Machine-learning estimates for known or invented materials (not calculations)

Q: What does ML-DFT-r2SCAN give for amorphous Co56B18Ti26 (remark: a learned potential made the glass)?
A: The density is 7.13 g/cc.

Q: What does ML-r2SCAN+rVV10 give for melt-quenched amorphous Hf₀.₆₂Al₀.₂₉Zr₀.₀₉O₁.₈₅₅ (remark: a learned potential made the glass)?
A: The density is 7.70 g/cc.

Task: estimate the ML-r2SCAN+rVV10 result for melt-quenched amorphous Nb₀.₁Ge₀.₃₁Sb₀.₀₄Se₀.₅₅ (remark: a learned potential made the glass).
Answer: density 4.73 g/cc

Q: What does ML-r2SCAN+rVV10 give for amorphous Si72Al17B11 oxynitride with 48% N (remark: a learned potential made the glass)?
A: The density is 2.70 g/cc.